crystal	space group	case	method	remark	E_vac − E_VBM [eV]
Ca2VWO6	P21/c	(010) surface	ML-r2SCAN+rVV10	-	3.9
tetragonal BrEuF(201) surface	P4/nmm	-	ML-r2SCAN+rVV10	-	2.7
tetragonal NaS4Tc(112) surface	I41/a	-	ML-r²SCAN	-	6.2
monoclinic NaO5TiV(110) surface	C2/c	-	ML-r²SCAN	-	7.3
rhombohedral GaHO2(11-26) surface	R3m	-	ML-r2SCAN+rVV10	-	7.0
cubic Be3N2(100) surface	Ia-3d	-	ML-r²SCAN	-	4.6
triclinic C16H15N2O3P(111) surface	P-1	-	ML-r2SCAN+rVV10	-	5.6
hexagonal Li2N2W(10-10) surface	P63/mmc	-	ML-r²SCAN	-	2.5
Er2Hf2O7 pyrochlore(100) surface	-	-	ML-r²SCAN	4f levels left out	5.2
monoclinic CsKSe3Si(11-1) surface	C2/m	-	ML-r²SCAN	-	4.4
trigonal CsHf2N6Sc3(0001) surface	P-3m1	-	ML-r²SCAN	-	1.2
monoclinic CaCl6K2(110) surface	C2/m	-	ML-r2SCAN+rVV10	-	7.1
monoclinic Ba2S4Sn(110) surface	P21/c	-	ML-r²SCAN	-	4.7
orthorhombic ordered Mg0.25Zn0.75Se(010) surface	Pmc21	-	ML-r2SCAN+rVV10	-	6.2
C13H14N4O4	P-1	(010) surface	ML-r²SCAN	-	5.3
SrNdZr3AlC6O19	Cmcm	(131) surface	ML-r2SCAN+rVV10	4f levels left out	5.8
Ba2CBi	P1	(100) surface	ML-r2SCAN+rVV10	-	2.7
chursinite (AsHg3O4)	-	(001)-oriented surface	ML-r²SCAN	-	6.5
orthorhombic InSbTeZn(120) surface	Pca21	-	ML-r2SCAN+rVV10	-	5.0
orthorhombic Ba2HfO5(100) surface	P212121	-	ML-r²SCAN	-	4.1
tetragonal O5SiW(001) surface	P4/n	-	ML-r2SCAN+U+rVV10	-	8.9
C24H28Co2	P-1	(100) surface	ML-r2SCAN+rVV10	-	3.6
monoclinic BaFO3P(010) surface	P21/c	-	ML-r²SCAN	-	6.9
HfTi5S12	Cmmm	(100) surface	ML-r²SCAN	-	6.2
orthorhombic ordered In0.5Al0.5N(110) surface	Pmc21	-	ML-r²SCAN	-	5.5
triclinic Mg3NS4(1-10) surface	P-1	-	ML-r²SCAN	-	5.3
monoclinic Cs2Mg3SnTe6(001) surface	C2/c	-	ML-r²SCAN	-	4.4
tetragonal Bi2ILuO4(001) surface	P4/mmm	-	ML-r²SCAN	-	6.7
K3La2YS6	C2/m	(010) surface	ML-r²SCAN	-	4.6
HgBe3Se4	C2	(102) surface	ML-r²SCAN	-	6.0
monoclinic AsBeRb(001) surface	C2/m	-	ML-r2SCAN+rVV10	-	1.5
rhombohedral GaTe3Ti(0001) surface	R-3	-	ML-r2SCAN+rVV10	-	5.2